Estimates, from a fitted model

# ML-estimated enthalpy of formation ΔH_f [eV/atom]; ML-estimated thermal conductivity [W/m·K]; ML-estimated average atomic volume [Å³]; ML-estimated Young's modulus [GPa]
P-6 NaRhF4, -2.2 2.4 12.51 64
Co6.41Mo6.59, -0.03 34 13.01 261
MgBe2I4Cl2, -1.2 1.1 31.4 18.8
LaO2, -3.3 6.0 14.99 162
P1 C15Ge, 0.13 260 7.09 636
NBr, 0.23 2.0 28.0 11.1
NaMo3N6, -0.30 14 12.65 130
BeHBr, -0.65 5.7 17.59 27.2
AlH2, 0.00 13 11.37 38.3
Na3AlAs2, -0.63 1.7 24.2 37.5
Cd2Sn, -0.01 38 25.5 43.3
ErAsO4, -2.7 9 12.83 160
Co0.1Fe0.9Rh, -0.15 43 13.33 188
Mn5.97Ti0.03N5.4, -0.43 23 9.35 273
Cs0.97Rb0.03YF4, -4.0 1.7 18.43 48.3
Ni0.96Sb0.04, -0.02 66 11.22 202
Pb2SO4, -1.4 1.1 16.63 38.7
erbium oxide fluoride, -4.2 5.3 12.77 192
HgN2O6, -0.31 1.3 12.96 20.7
P63/mmc CsScO2, -3.0 2.4 17.00 122
Se0.41S0.59, 0.00 1.8 26.4 17.8
PPd, -0.49 18 15.45 134
MnSb0.5421As0.4259, -0.28 7.4 19.28 82
Hf2Ni3, -0.50 9 14.75 129